# Estimates from a network trained on simulations for materials that may not exist (not calculations)

crystal & space group & method & result \\
\hline
Ti7Nb42Zn5Ga2Mo14 & C2/m, #12 & ML-r2SCAN & cohesion energy calculated with SO coupling 5.66 eV per atom \\
Ce3Te4 & I-43d, #220 & ML-r2SCAN & atomic volume 32.3 Å3/atom \\
KLi3Ca2Si2S8 & P2 & ML-HSE06 & predicted smallest direct gap 4.16 eV \\
Ba3Ga2N4 & C2/c & ML-r2SCAN & VB1–VB2 splitting 0.036 eV \\
Ta3Sb(PO4)6 & P-1, #2 & ML-r2SCAN & ω_LO,max 1290 cm⁻¹ \\
Sr3GeO & Pnma & ML-r2SCAN & phonon free energy F_ph(200 K) -1.2 meV/atom \\
Al3RhO6 & P21/c & ML-r2SCAN+rVV10 & elastic stiffness constant C33 391 GPa \\
Ca2Rh3PtAl4 & P-4m2 & ML-r2SCAN & unscreened free-electron (Drude) plasma energy 4.11 eV \\